Neural-network predictions for possibly hypothetical materials (not calculations)

When the (0001) surface of hexagonal BaAuBi [P6₃/mmc, #194] is calculated with ML-RPBE, the DFT (RPBE) adsorption energy for H* is 0.09 eV. We ran ML-RPBE on the (114) surface of Nb12N13 [I-4m2] and found that its adsorption energy of CO calculated with the RPBE functional is -1.41 eV.